Cu4Y3P4O2 (space group #139); ML-r²SCAN; plasma frequency 2.84 eV
orthorhombic Ba5Sb4(001) on a rhombohedral RbLuO2(0001) substrate; ML-r2SCAN+rVV10 with HSE06 band edges; band offset VBM(Ba5Sb4) − VBM(RbLuO2) 1.75 eV
V2Ti3Ge4O19 (space group #136); ML-r2SCAN+U; effective mass of electrons 2.23 mₑ
melt-quenched amorphous Ge21.1Sc14.7O64.2; an ML model of a learned potential; dens. 3.73 g/cm³
YIr2 on SiGe(110); ML-r2SCAN with HSE06 band edges (remark: this method failed a lab check); Schottky barrier Φn 0.65 eV
Ca2TaIr2 (space group I4/mmm), (001) surface; ML-r²SCAN; work function φ 2.54 eV
Ba4Ge2I5 (space group P2/m); ML-r2SCAN+rVV10; plasma frequency 1.32 eV
melt-quenched amorphous Si25.8P4.7Mg3O66.4; ML-r²SCAN (remark: a learned potential made the glass); static dielectric constant ε0 4.25
Au3Pt4Sn12Ga24Ba (space group #164); ML-r2SCAN+rVV10; plasma frequency 3.68 eV
Se5O4F22(001) slab (space group #88); ML-r2SCAN+rVV10; E_vac − E_VBM 10.27 eV
U2Co2Al (space group Immm); ML-r²SCAN; bulk modulus K 116 GPa
Mn2CdZn2S5 (space group I-4m2); ML-HSE06; estimated E_gap 2.98 eV